# Values estimated by a neural network for real and hypothetical materials (not first-principles results)

Formula; Symmetry; Case; Functional; Remark; Result
Cu2Ge2SO8; P21; -; ML-r2SCAN+U; -; energy of formation -1.42 eV per atom
SrAg2Ga6; Immm; (112) surface; ML-PBEsol; -; surface energy 0.80 J/m²
Nb3GaK6Ge6O24; P1; -; an ML model of an optimally tuned hybrid with spin-orbit coupling; -; estimated band gap 6.23 eV
Zn8Ni24N7 (100) surface; Pm-3m; -; ML-r²SCAN; -; work function 4.77 eV
amorphous Ge26Sb3S49Te22; -; -; ML-r²SCAN; a learned potential made the glass; static dielectric constant 10.0
K2AgSbTe4; I-42m; -; ML-HSE06; -; estimated band gap 0.73 eV
TiBN; P4/mmm; -; ML-r²SCAN; -; bulk modulus 286 GPa
melt-quenched amorphous La17.4Ti15.8Sr4.5O62.3; -; -; ML-r2SCAN+rVV10; a learned potential made the glass; formation energy -3.57 eV/atom
a-HfSiO4 with a BaTa metal gate; -; -; ML-r²SCAN; "a learned potential made the glass; this method failed a lab check"; effective work function 3.59 eV
CsRbTaNbS8; C2/m; -; ML-r²SCAN; -; hole mass 4.1 m_e
melt-quenched amorphous Si22.7Ta12.2O42.9N22.1; -; -; an ML model of a learned potential; -; density 4.52 g/cm³
C40 NbGe2(0001)/tetragonal LaOF(100) interface; -; -; ML-r2SCAN+rVV10; this method failed a lab check; work of separation 1.07 J/m²
melt-quenched amorphous Si22.9Sr9.3P3.6O64.2; -; -; ML-r2SCAN with HSE06's shift; "a learned potential made the glass; this method failed a lab check"; estimated Tauc gap 6.65 eV
Lu7Si8RuO28; C2/m; -; ML-HSE06; -; electronic permittivity 3.12
VHg3Se2F6; C2/m; -; ML-r2SCAN+U and HSE06; -; static permittivity 13.2
melt-quenched amorphous Si22.4La13.1O64.5; -; -; an ML model of a learned potential; -; density 3.90 g/cm³
Ba2CuGa7; P4mm; -; ML-r²SCAN; -; bulk modulus 56 GPa
amorphous Zr52Ta31Hf17 oxide; -; -; ML-r2SCAN+rVV10; a learned potential made the glass; formation energy -3.47 eV/atom
SnGa2Ba; Pnma; neutral Va_Sn, Sn-rich conditions; ML-r²SCAN; -; defect formation energy 1.16 eV
SnPtMn; Cmmm; -; ML-r²SCAN; -; bulk modulus 117 GPa
Ba3Ir; Pnma; -; ML-r2SCAN, from the Fermi surface; -; mean plasma frequency 1.77 eV
TlSeCl3; R-3; -; ML-r2SCAN+rVV10; -; energy of formation -0.72 eV per atom
Sr5Mg4In; P4/mmm; (112) surface; ML-r²SCAN; -; adsorption energy of C by r2SCAN 2.86 eV
Pd3Al2TiLiS4 (110) surface; P4/mmm; -; ML-r²SCAN; -; work function 4.60 eV
WCrSr2O8; I-4; C_O; ML-HSE06; further charges may be stable; transition level above valence band (0/-1) 3.41 eV
cubic ZrB12(110)/trigonal La2O3(0001) interface; -; -; ML-r2SCAN+rVV10 with HSE06 band edges; this method failed a lab check; electron barrier 1.91 eV
junction between Si0.90625Ge0.0625Sn0.03125 and Si0.0625Ge0.84375Sn0.09375, coherently strained to (001)-oriented Si0.59Ge0.41; -; -; ML-HSE06 with spin–orbit coupling; this method failed a lab check; hole barrier from the first layer into the second -0.91 eV
amorphous Sb26Ga8Se66; -; -; ML-r2SCAN+rVV10; a learned potential made the glass; formation energy -0.22 eV/atom
BaCuO2; P4/mmm; neutral O vacancy, O-rich; ML-r²SCAN; -; defect formation energy 1.93 eV
Ca(N3)2; Fddd; Ca migration by the vacancy mechanism, charge: 2, path: the easiest; ML-HSE06 on a learned potential's paths; -; migration barrier 1.93 eV
BiZnBa2P; P21/m; Ni_Zn; ML-r2SCAN+rVV10 with HSE06 band edges; further charges may be stable; transition level above valence band (0/-1) 0.36 eV
Zn2H32C23Br2O17; Cc; -; ML-r2SCAN+rVV10; without LO-TO splitting; top optical phonon 3558 cm⁻¹